| crystal | space group | system | functional | remark | result |
|---|---|---|---|---|---|
| Ca5Si2N6 | #12 | C_N defect | ML-r2SCAN with HSE06 band edges | further charges may be stable | transition level ε(0/−) measured from the VBM 1.4 eV |
| Fe16Ir15Co | #225 | - | ML-r²SCAN | - | formation energy from the elements -0.1 eV/atom |
| SnAg2CaS4(011) slab | #23 | from the bulk band edges | ML-r²SCAN | - | ionisation energy 4.5 eV |
| SnSrSe2 | #146 | for T = 300 K | ML-r²SCAN | - | κ_lat without phonon-isotope scattering 1.1 W/(m·K) |
| tetragonal BaTiO3(100)/NaBr(100) interface | - | - | ML-r2SCAN+rVV10 | this method failed a lab check | separation work 0.8 J m⁻² |
| a-ZrO2 with a Ti3Al overlayer, interfacial oxygen 2 nm⁻² | - | - | ML-r²SCAN | a learned potential made the glass | work of adhesion Wad for rigid separation 4.2 J m⁻² |
| GeSbCuTe3(001) slab | #62 | from the bulk band edges | ML-HSE06 | - | ionisation energy 4.7 eV |
| Al3PdTb(110) slab | #221 | - | an ML model of the study of adsorption in HSE06 (starting from r2SCAN's structures) | - | adsorption energy E_ads of S at the HSE06 level -2.6 eV |
| BeZn2CdTe4 | #26 | - | ML-DD-r2SCANH with spin-orbit coupling | - | predicted electronic band gap 2.5 eV |
| film of RhTe2 on ZnTe(001) | - | - | ML-r²SCAN | - | specific interfacial energy 0.8 J m⁻² |
| ZrNa2I6 | #148 | - | ML-HSE06 | - | predicted electronic band gap 2.7 eV |
| HgNaFrSe2 | #67 | Pd_Hg defect | an ML model of the study of a defect (r2SCAN, against HSE06's band edges, with one trapped carrier's self-interaction removed) | further charges may be stable | ΔHf of the defect at EF = E_VBM + Eg/2 in its most favorable growth limit 0.8 eV |
| VAl3Be6Ta2 | #164 | - | ML-r²SCAN | - | incompressibility 148 GPa |
| NbCoO4 | #109 | - | ML-r2SCAN+U | - | CBM effective mass 2.6 m₀ |
| Nb(111)/Cu3Au(100) interface | - | - | ML-r2SCAN+rVV10 | this method failed a lab check | separation work 3.7 J m⁻² |
| RhPt2CuO6 | #1 | vacancy-mediated O self-diffusion, path: the easiest | ML-r2SCAN on a learned potential's paths | - | diffusion barrier 1.6 eV |